Output of a DFT surrogate for materials that may not exist (not simulated directly)

## Y2CrPt4Ge3 (P-4m2)
ML-r2SCAN results
calculated density: 11.2 g/cm3

## tetragonal Ba2RbSiO4F (I4/mcm)
ML-HSE06 results
estimated band-gap energy (incl. SOC): 6.14 eV